- Co1 O6 Os1 Ra1 in P312: ML-r2SCAN+U ferromagnetic stabilization energy relative to the lowest competing magnetic order -2 meV per magnetic atom
- Co1 Os2 Sn1 in P6_3mc: ML-r2SCAN volume 15.2 Å3/atom